Surrogate-model predictions

* Au(111) on NbB(111) (CrB structure): ML-predicted r²SCAN+rVV10 (remark: this method has passed no lab check, and failed one on pairs that react) interfacial cleavage energy 2.87 J m⁻²